Estimates for ideal, clean interfaces

scheelite-structured SrMoO$_4$(001) with a Ru(0001) overlayer by ML-predicted r2SCAN+rVV10 (remark: this method failed a lab check: a work of adhesion's change between two substrates) => separation work 1 J m⁻²
Pm-3m TiRe(110) on P63/mmc MoTe2(0001) by ML-predicted r2SCAN+rVV10 (remark: this method failed a lab check: work of separation) => ideal work of separation (W$_{sep}$) 2 J m⁻²
Im-3m Fe(100)/Ibam SiSe$_2$(010) stack by ML-predicted r2SCAN+rVV10 (remark: this method failed a lab check: work of separation) => ideal work of separation (W$_{sep}$) 1.9 J m⁻²
Pm-3m ScAl$_3$(100)/F-43m InAs(100) stack by ML-predicted r2SCAN+rVV10 (remark: this method failed a lab check: work of separation) => ideal work of separation (W$_{sep}$) 1.8 J m⁻²
Na(110) on YB-ended YB2(11−21) (aluminium diboride structure) by ML-predicted r2SCAN+rVV10 (remark: this method has passed no lab check, and failed one on pairs that react) => separation work 0.9 J m⁻²
P6$_3$/mmc CuS(0001)/Fm-3m Co(100) stack by ML-predicted r2SCAN+rVV10 => ideal work of separation (W$_{sep}$) 3.2 J m⁻²
Pnma Co$_2$Si(101)/I222 Ag$_2$BaSnS$_4$(100) stack by ML-predicted r2SCAN+rVV10 (remark: this method failed a lab check: work of separation) => ideal work of separation (W$_{sep}$) 2.1 J m⁻²
Pnma Cr$_3$C$_2$(101)/P4/mmm NbRu(101) stack by ML-predicted r2SCAN+rVV10 => ideal work of separation (W$_{sep}$) 4.8 J m⁻²
P2$_1$/m Pt$_6$Si$_5$(001)/Fd-3m PrMg$_2$(110) stack by ML-predicted r2SCAN+rVV10 => ideal work of separation (W$_{sep}$) 3.3 J m⁻²
P4132 Ta3Al2C(100) on Cmcm TiSi2(001) by ML-predicted r2SCAN+rVV10 => ideal work of separation (W$_{sep}$) 3.6 J m⁻²
Pm-3m ErMg(100)/R-3m B$_6$O(10-11) stack by ML-predicted r2SCAN+rVV10 (remark: this method failed a lab check: work of separation) => ideal work of separation (W$_{sep}$) 4 J m⁻²
P6$_3$/mmc PtSb(10-10)/P6$_3$/mmc ZrNi$_3$(10-10) stack by ML-predicted r2SCAN+rVV10 => ideal work of separation (W$_{sep}$) 3.2 J m⁻²
Pm-3m CoGa(110) on Fm-3m Rb2Te(110) by ML-predicted r2SCAN+rVV10 (remark: this method failed a lab check: work of separation) => ideal work of separation (W$_{sep}$) 0.6 J m⁻²
I4$_1$md NbAs(001)/Pm-3m LuMg(111) stack by ML-predicted r2SCAN+rVV10 => ideal work of separation (W$_{sep}$) 3.4 J m⁻²
P6$_3$/mmc Zr(10-11)/P31c Ge$_3$N$_4$(10-10) stack by ML-predicted r2SCAN+rVV10 (remark: this method failed a lab check: work of separation) => ideal work of separation (W$_{sep}$) 4.3 J m⁻²
P4/mmm K$_2$PdCl$_4$(100)/Cmc2$_1$ Cs$_2$Se$_3$(110) stack by ML-predicted r2SCAN+rVV10 => ideal work of separation (W$_{sep}$) 0.4 J m⁻²